Rough figures, taken from calculations and perturbed at random.

The predicted segregation energy from bulk Si0.5Ge0.5 for N_Ge or N_Si at the Si0.5Ge0.5/Si(001) interface (1.69×10¹⁴ cm⁻²) (remark: another sort of site lies lower; the alloy is an ordered stand-in), using approximate r2SCAN, is about -0.3 eV.
System: the tin–zinc complex (Sn_Ga–Zn_Ga) in wurtzite gallium(III) nitride; functional: approximate HSE06; pair binding energy (positive = bound) for (Sn_Ga–Zn_Ga)^0 formed from Sn_Ga^+ + Zn_Ga^-: about 0.4 eV.
With the approximate HSE06 functional, the pair binding energy (positive = bound) for neutral defects for the gallium–magnesium complex (Ga_Hf–Mg_Hf) in ordered Hf0.5Zr0.5O2 (No. 7, ordered alloy) (remark: the host may rearrange around Ga_Hf–Mg_Hf(0); the host may rearrange around Mg_Hf(0)) works out to about 1.02 eV.
The approximate r2SCAN functional places the band line-up shift (Si0.75Ge0.25 minus Si) for C_Ge or C_Si at the Si0.75Ge0.25/Si(110) interface (1.19×10¹⁴ cm⁻²) (remark: the alloy is an ordered stand-in) at about -0.02 eV.
Evaluating the segregation energy from bulk In0.5Al0.5As for Mg replacing Al, Ga or In at the interface of In0.5Al0.5As grown on (001) In0.5Ga0.5As (1.44×10¹⁴ cm⁻²) with approximate HSE06 gives -0.13 eV.
In this work, the charge-state transition level (4−/2−) referenced to the VBM for a vacancy of Al next to interstitial H in α-Al2O3 (R-3c) (remark: the host may rearrange around v_Al–H_i(-4); v_Al–H_i(-4) may not be converged) at the approximate r2SCAN level is about 6.17 eV.
The approximate r2SCAN prediction for the energy barrier for migration along [0 0 1] of migration of the beryllium interstitial in zircon-type hafnium orthosilicate (No. 141, q = +2) is about 0.07 eV.
